Estimates, from a fitted model

Al1.02In1.96Ga1.02As0.08P3.92 possesses an ML-estimated direct band gap of 2.30 eV.
V0.3Nb0.7 possesses an ML-estimated Debye temperature θ_D of 295 kelvin.